# Approximate values from a learned model for possibly hypothetical materials (not simulated directly)

MnBPO (Pmc21), (011) surface
functional: an ML model of the study of adsorption in HSE06 (starting from r2SCAN's structures)
adsorption energy E_ads of H at the HSE06 level: -0.33 eV